Surrogate-model predictions

- tetragonal Sn(100)/PuBr3-type DyCl₃(010): surrogate r2SCAN+rVV10 (remark: this method failed a lab check: work of separation) work of separation 0.32 J m-2
- P4/mmm CoPt(100) on Cmcm BaPd(111): surrogate r2SCAN+rVV10 work of separation 2.6 J m-2
- Nb(110)–LaAlO₃(112̄0) interface: surrogate r2SCAN+rVV10 (remark: this method failed a lab check: a work of adhesion's change between two substrates) work of separation 1.96 J m-2
- cubic V₃Sb(110)/monoclinic ZrS₃(001): surrogate r2SCAN+rVV10 (remark: this method failed a lab check: work of separation) work of separation 4.31 J m-2
- bcc Li(111)/orthorhombic Pd₃B(010): surrogate r2SCAN+rVV10 work of separation 2.94 J m-2
- body-centered tetragonal In(101)/TiSi2-type RuAl₂(001): surrogate r2SCAN+rVV10 (remark: this method failed a lab check: work of separation) work of separation 1.89 J m-2
- Ta(110)–IrO₂(101) interface: surrogate r2SCAN+rVV10 (remark: this method has passed no lab check, and failed one on pairs that react) work of separation 5.6 J m-2
- Pnnm FeAs2(101) on R3m BaTiO3(11-20): surrogate r2SCAN+rVV10 work of separation 0.91 J m-2
- hexagonal ScB₂(0001)/tetragonal Ni₃P(101): surrogate r2SCAN+rVV10 work of separation 3.95 J m-2
- Pm-3m TmTl(100) on P-31m Ta2N(0001): surrogate r2SCAN+rVV10 work of separation 3.74 J m-2
- cubic RhSi(110)/kagome CoSn(0001): surrogate r2SCAN+rVV10 work of separation 3.64 J m-2
- hexagonal Cd(0001)/CaCu5-type ThIr₅(112̄1): surrogate r2SCAN+rVV10 work of separation 2.75 J m-2
- pyrite-type PdSb₂(110)/cubic ZrB₁₂(110): surrogate r2SCAN+rVV10 work of separation 2.4 J m-2
- orthorhombic LiC(101)/zinc-blende BeTe(110): surrogate r2SCAN+rVV10 work of separation 0.37 J m-2
- hexagonal MoN(112̄0)/cubic PrB₆(111): surrogate r2SCAN+rVV10 work of separation 2.76 J m-2
- rhombohedral MoB₂(101̄1)/InSe(0001) [P6₃/mmc]: surrogate r2SCAN+rVV10 (remark: this method failed a lab check: work of separation) work of separation 1.22 J m-2
- tetragonal CuAl₂(110)/trigonal GeO₂(101̄0): surrogate r2SCAN+rVV10 (remark: this method failed a lab check: work of separation) work of separation 2.95 J m-2
- tetragonal Ni₃P(110)/cubic NbN(100): surrogate r2SCAN+rVV10 work of separation 2.36 J m-2
- D022 NbGa₃(101)/cubic HfB₁₂(111): surrogate r2SCAN+rVV10 work of separation 4 J m-2
- P4/nmm CaHCl(001) on Pnma Sb2Se3(100): surrogate r2SCAN+rVV10 work of separation 0.24 J m-2
- trigonal HfTe₂(0001)/tetragonal Ta₃B₂(111): surrogate r2SCAN+rVV10 work of separation 1.35 J m-2
- orthorhombic Ti₉Se₂(010)/cubic TiN(100): surrogate r2SCAN+rVV10 work of separation 1.95 J m-2
- R-3c InF3(0001) on R-3m RbNdSe2(0001): surrogate r2SCAN+rVV10 work of separation 0.8 J m-2
- P42/nmc Nb4O5(100) on P6/mmm NbB2(0001): surrogate r2SCAN+rVV10 work of separation 3.84 J m-2
- cubic Nb₃Pt(100)/B2 TbMg(110): surrogate r2SCAN+rVV10 work of separation 2.97 J m-2
- rock-salt ThP(100)/cubic V₃Sn(110): surrogate r2SCAN+rVV10 work of separation 3.07 J m-2
- hexagonal Hf₃Al₃C₅(0001)/tetragonal AlGaAs₂(001) [zincblende (100)]: surrogate r2SCAN+rVV10 (remark: this method failed a lab check: work of separation) work of separation 2.02 J m-2
- tetragonal NbAs(103)/tetragonal Hf₂Si(101): surrogate r2SCAN+rVV10 work of separation 2.59 J m-2
- Ce(111)–OsO₂(101) interface: surrogate r2SCAN+rVV10 (remark: this method has passed no lab check, and failed one on pairs that react) work of separation 4.9 J m-2
- face-centered cubic Ag(100)/orthorhombic Mo₂C(101): surrogate r2SCAN+rVV10 work of separation 2.61 J m-2
- cubic TbHg(111)/rhombohedral Y₂C(0001): surrogate r2SCAN+rVV10 work of separation 1.96 J m-2
- cubic AlP(110)/hexagonal PbI₂(0001): surrogate r2SCAN+rVV10 work of separation 0.2 J m-2